{"formula": "tetragonal Ba7La3O2 (001)", "sg": "I4/mmm", "xc": "ML-RPBE", "adsorption energy of OH calculated with the RPBE functional [eV]": -2.0}
{"formula": "rhombohedral Ti6SiCl12 (21-31)", "sg": "R-3", "xc": "ML-RPBE", "DFT-RPBE adsorption energy E_ads of N [eV]": -0.7}
{"formula": "orthorhombic GdCdIn2 (101)", "sg": "Cmcm", "xc": "ML-RPBE", "DFT-RPBE adsorption energy E_ads of O [eV]": -1.3}
{"formula": "BiNi2", "sg": "Cmcm", "case": "(021) surface", "xc": "ML-RPBE", "adsorption energy of CO calculated with the RPBE functional [eV]": -1.4}
{"formula": "tetragonal Ge4Ga (121)", "sg": "I4/m", "xc": "ML-RPBE", "DFT-RPBE adsorption energy E_ads of H [eV]": 0.0}
{"formula": "orthorhombic Ru2Ga5Ge (010)", "sg": "Pnnm", "xc": "ML-RPBE", "DFT-RPBE adsorption energy E_ads of O [eV]": 0.0}
{"formula": "tetragonal Sc8N5 (210)", "sg": "P-4m2", "xc": "ML-RPBE", "DFT-RPBE adsorption energy E_ads of H [eV]": -0.9}
{"formula": "tetragonal SrLaIr4Ga4 (001)", "sg": "P4/mmm", "xc": "ML-RPBE", "adsorption energy of CO calculated with the RPBE functional [eV]": -0.8}
{"formula": "schreibersite (Fe3P)", "case": "(211) surface plane", "xc": "an ML model of the study of adsorption in HSE06 (starting from r2SCAN's structures)", "HSE06-calculated hydrogen adsorption energy ΔE_H [eV]": -0.7}
{"formula": "tetragonal W4FeGe (100)", "sg": "P4/mcc", "xc": "an ML model of the study of adsorption in HSE06 (starting from r2SCAN's structures)", "HSE06-calculated hydrogen adsorption energy ΔE_H [eV]": -1.0}
{"formula": "triclinic Hg32Be7RhSe40 (01-1)", "sg": "P1", "xc": "ML-RPBE", "DFT-RPBE adsorption energy E_ads of H [eV]": 0.1}
{"formula": "monoclinic Co2Ni2AlAs6 (001)", "sg": "Pm", "xc": "ML-RPBE", "DFT-RPBE adsorption energy E_ads of N [eV]": 1.0}
{"formula": "monoclinic IrPt6Zn (201)", "sg": "C2/m", "xc": "ML-RPBE", "adsorption energy of OH calculated with the RPBE functional [eV]": 0.5}
{"formula": "triclinic Na2Ge5AsP6O2 (100)", "sg": "P1", "xc": "an ML model of the study of adsorption in HSE06+D4 (starting from r2SCAN's structures)", "adsorption energy ΔE_S calculated with HSE06+D4 [eV]": -0.8}
{"formula": "tetragonal ThCu2InAl (112)", "sg": "P4/nmm", "xc": "an ML model of the study of adsorption in HSE06 (starting from r2SCAN's structures)", "HSE06-calculated hydrogen adsorption energy ΔE_H [eV]": -0.8}
{"formula": "tetragonal MnCoNiSn (112)", "sg": "I-4m2", "xc": "ML-r²SCAN", "r2SCAN-calculated adsorption energy E_ads for NH2 [eV]": -0.5}
{"formula": "orthorhombic FePd5 (010)", "sg": "Cmmm", "xc": "ML-r²SCAN", "meta-GGA (r2SCAN) adsorption energy for *O [eV]": 1.3}
{"formula": "orthorhombic YScZn (010)", "sg": "Pnma", "xc": "ML-r²SCAN", "r2SCAN-calculated adsorption energy E_ads for CO [eV]": -3.2}
{"formula": "rhombohedral PbCdTe2 (11-20)", "sg": "R-3m", "xc": "ML-RPBE", "adsorption energy of OH calculated with the RPBE functional [eV]": 0.9}
{"formula": "orthorhombic FePd2Sb2 (011)", "sg": "Cmcm", "xc": "ML-RPBE", "adsorption energy of CO calculated with the RPBE functional [eV]": -1.0}
{"formula": "rhombohedral GaZr4Se8 (0001)", "sg": "R-3m", "xc": "ML-RPBE", "DFT-RPBE adsorption energy E_ads of O [eV]": 0.7}
{"formula": "orthorhombic LaNiGe2 (105)", "sg": "Immm", "xc": "ML-r²SCAN", "r2SCAN-calculated adsorption energy E_ads for CO [eV]": -1.6}
{"formula": "trigonal ZrIn4C4 (0001)", "sg": "P-3m1", "xc": "ML-RPBE", "adsorption energy of NH calculated with the RPBE functional [eV]": 1.1}
{"formula": "tetragonal BeIn2GeN4 (101)", "sg": "I-4", "xc": "an ML model of the study of adsorption in HSE06+D4 (starting from r2SCAN+rVV10's structures)", "adsorption energy ΔE_S calculated with HSE06+D4 [eV]": -1.4}
{"formula": "Sr4InAg4Sn7", "sg": "C2", "case": "(30-2) surface", "xc": "ML-RPBE", "DFT-RPBE adsorption energy E_ads of O [eV]": -0.3}
{"formula": "TaMo7", "sg": "Im-3m", "case": "(110) surface", "xc": "ML-RPBE", "DFT-RPBE adsorption energy E_ads of O [eV]": -1.6}
{"formula": "Nb4AlC3 MAX phase (10-12)", "xc": "ML-r²SCAN", "meta-GGA (r2SCAN) adsorption energy for *S [eV]": -3.0}
{"formula": "tetragonal Ti3Mn2Pd (001)", "sg": "P4/mmm", "xc": "ML-r²SCAN", "meta-GGA (r2SCAN) adsorption energy for *H [eV]": -0.9}
{"formula": "tetragonal TiZr2Si (112)", "sg": "I-4m2", "xc": "ML-BEEF-vdW, on RPBE's structures", "N adsorption energy (BEEF-vdW) [eV]": -2.9}
{"formula": "orthorhombic NbPd2Au (001)", "sg": "Pmmn", "xc": "ML-RPBE", "DFT-RPBE adsorption energy E_ads of O [eV]": -0.2}
{"formula": "cubic Ca3Al (111)", "sg": "Pm-3m", "xc": "ML-RPBE", "DFT-RPBE adsorption energy E_ads of N [eV]": -1.4}
{"formula": "YMoAlC", "sg": "Pnma", "case": "(210) surface", "xc": "an ML model of the study of adsorption in HSE06+D4 (starting from r2SCAN's structures)", "adsorption energy ΔE_O calculated with HSE06+D4 [eV]": -2.8}